Machine-learning estimates, not calculations

1. tetragonal V$_{3}$B$_{2}$ (100)/orthorhombic Ba$_{3}$P$_{4}$ (110) interface: surrogate r2SCAN+rVV10 (remark: this method failed a lab check: work of separation) work of separation 2.9 J/m²
2. B2 TiTc(110)/rhombohedral RbLaS2(0001) stack: surrogate r2SCAN+rVV10 (remark: this method failed a lab check: work of separation) work of separation 0.3 J/m²
3. trigonal Ti$_{6}$O (10$\bar{1}$0)/hexagonal Ti (0001) interface: surrogate r2SCAN+rVV10 work of separation 4.1 J/m²
4. Pm-3m Ti3InN(111) on R-3m Sb(0001): surrogate r2SCAN+rVV10 work of separation 1.59 J/m²
5. tetragonal WSi$_{2}$ (110)/hexagonal Pt$_{2}$B (0001) interface: surrogate r2SCAN+rVV10 work of separation 3.93 J/m²
6. Mo(110) on Ga2O3(010) (β-gallia structure): surrogate r2SCAN+rVV10 (remark: this method failed a lab check: a work of adhesion's change between two substrates) work of separation 2.96 J/m²
7. hexagonal Tc (10$\bar{1}$0)/orthorhombic AlInN$_{2}$ (110) [wurtzite (10-10)] interface: surrogate r2SCAN+rVV10 (remark: this method failed a lab check: work of separation) work of separation 2.68 J/m²
8. hexagonal Co (0001)/orthorhombic LaRh (001) interface: surrogate r2SCAN+rVV10 work of separation 2.74 J/m²
9. Pm-3m VIr3(111) on P-3m1 Ti2O(0001): surrogate r2SCAN+rVV10 work of separation 6.16 J/m²
10. Pm-3m SrMg(110) on Pm-3m Ti3AlC(110): surrogate r2SCAN+rVV10 work of separation 2.21 J/m²
11. tetragonal CuAlS$_{2}$ (110)/cubic LiCl (100) interface: surrogate r2SCAN+rVV10 work of separation 0.42 J/m²
12. rhombohedral LiPb (10$\bar{1}$1)/cubic Rh (111) interface: surrogate r2SCAN+rVV10 work of separation 2.58 J/m²
13. rhombohedral RbYS$_{2}$ (0001)/tetragonal PrOI (001) interface: surrogate r2SCAN+rVV10 work of separation 0.15 J/m²
14. cubic VTc (100)/cubic ZnTe (110) interface: surrogate r2SCAN+rVV10 (remark: this method failed a lab check: work of separation) work of separation 2.26 J/m²
15. V-terminated V$_{2}$AlC (0001) with a Mo (110) overlayer: surrogate r2SCAN+rVV10 (remark: this method has passed no lab check, and failed one on pairs that react) work of separation 5.88 J/m²
16. Pm-3m CoAl(110) on F-43m BP(110): surrogate r2SCAN+rVV10 (remark: this method failed a lab check: work of separation) work of separation 2.75 J/m²
17. F-43m CdS(110) on Fm-3m Na2Te(110): surrogate r2SCAN+rVV10 work of separation 0.53 J/m²
18. tetragonal YSi$_{2}$ (001)/trigonal MgAl$_{2}$C$_{2}$ (0001) interface: surrogate r2SCAN+rVV10 (remark: this method failed a lab check: work of separation) work of separation 1.48 J/m²
19. tetragonal AlInAs$_{2}$ (100) [zincblende (110)]/trigonal BaZnO$_{2}$ (10$\bar{1}$0) interface: surrogate r2SCAN+rVV10 work of separation 1.37 J/m²
20. tetragonal TiAlN$_{2}$ (110) [rock salt (100)]/trigonal Te (10$\bar{1}$0) interface: surrogate r2SCAN+rVV10 (remark: this method failed a lab check: work of separation) work of separation 0.81 J/m²
21. orthorhombic Sr$_{2}$Ge (100)/hexagonal BeO (0001)A interface: surrogate r2SCAN+rVV10 work of separation 1.3 J/m²
22. orthorhombic GeS (001)/cubic Ca$_{2}$Ta$_{2}$O$_{7}$ (100) interface: surrogate r2SCAN+rVV10 work of separation 0.78 J/m²
23. Pnma ScAlO3(100) on I-42d SiO2(001): surrogate r2SCAN+rVV10 work of separation 2.57 J/m²
24. Fm-3m HoTe(100) on Fm-3m PbSe(100): surrogate r2SCAN+rVV10 (remark: this method failed a lab check: work of separation) work of separation 1.02 J/m²